Learned estimates of DFT results for possibly hypothetical materials:

When the V_O defect in Bi₇Nb₃O₁₈ (P1) (in the growth that favours it most) is calculated with ML-r2SCAN with HSE06 band edges (remark: further charges may be stable), the formation energy for EF in the middle of the band gap is -0.1 eV.
When Fe2Ti8O19 (P-1) is calculated with ML-hybrid DFT (HSE06), the electronic part of the relative permittivity (εel) is 5.9.